# Machine-learning estimates for real and hypothetical materials

When a (101) slab of orthorhombic Pd₂Hf₂Si₂S₁₁ in Pnma (from the bulk band edges) is calculated with ML-r²SCAN+rVV10, the ionization energy is 6.01 eV.

We ran ML-r²SCAN+rVV10 on a bilayer of CaPSe₃ (remark: this method failed a lab check) and found that its W_sep is 0.215 J m⁻².

When trigonal MgNiRuO₆ in P3̄1c is calculated with ML-HSE06, the estimated band gap Eg is 0.44 eV.

We ran ML-r²SCAN on the a-SiO₂/a-HfO₂ heterostructure with a ternary oxide interlayer of 50 cation% Al and 50 cation% Lu at a cation sheet density of 3.6×10¹⁴ cm⁻² (remark: a learned potential made the glass; this method failed a lab check; the HfO2 is largely crystalline) and found that its gate threshold voltage shift is -0.091 V.

When orthorhombic ScAg₅ in Cmmm is calculated with ML-r²SCAN, the incompressibility is 99 GPa.

When Pmn21 Cu2MgSiS4(110) on Cc Cu2SiSe3(010) is calculated with ML-r²SCAN+rVV10 (remark: this method failed a lab check), the ideal work of separation is 0.45 J m⁻².

When amorphous Sn59Ga22Mg10W9 oxide is calculated with ML-r²SCAN+rVV10 (remark: a learned potential made the glass), the Young's modulus (Y) is 119 GPa.

When a (0001) slab of trigonal CuInSe₂ in P3m1 is calculated with ML-r²SCAN+rVV10, the surface energy is 0.33 J m⁻².